Values estimated by a neural network for possibly hypothetical materials (not calculations)

Ge4Pd3In in Pmm2 / ML-r²SCAN / ε2 at 5 eV excluding the intraband (Drude) term: 7.65
intermetallic Sr3Ga3Al in C2/m / ML-r²SCAN / ε2 at 5 eV excluding the intraband (Drude) term: 4.61
BaCu2Si3 (barium copper silicide) in Cmcm / ML-r²SCAN / ε2 at 5 eV excluding the intraband (Drude) term: 8.02
Zr2AlSb (zirconium aluminum antimonide) in F-43m / ML-r²SCAN / ε2 at 5 eV excluding the intraband (Drude) term: 10.6
intermetallic YPd6Zn in P4/mmm / ML-r²SCAN / ε2 at 5 eV excluding the intraband (Drude) term: 7.07
intermetallic EuPtSc in P-62m / ML-r²SCAN / ε2 at 5 eV excluding the intraband (Drude) term: 8.40
intermetallic ScNb2 in Fd-3m / ML-r²SCAN / ε2 at 5 eV excluding the intraband (Drude) term: 9.9
intermetallic Sr2InSn9 in P4/mmm / ML-r²SCAN / ε2 at 5 eV excluding the intraband (Drude) term: 3.37